| Compound | Space group | Functional | Remark | Result |
|---|---|---|---|---|
| cubic CdTe (110) covered by cubic LaMg3 (110) | - | ML-r2SCAN+rVV10 with HSE06 band edges | this method failed a lab check | electron barrier -0.01 eV |
| tetragonal Sr2Ba2P2O | #139 | ML-r2SCAN and r2SCAN+rVV10 | - | static dielectric constant 30.1 |
| rhombohedral Mo4In4CsCl | #166 | ML-DFT (r2SCAN) | - | estimated band gap 0.00 eV |
| rhombohedral UYO4 | #148 | ML-r2SCAN0 | - | electronic permittivity 4.18 |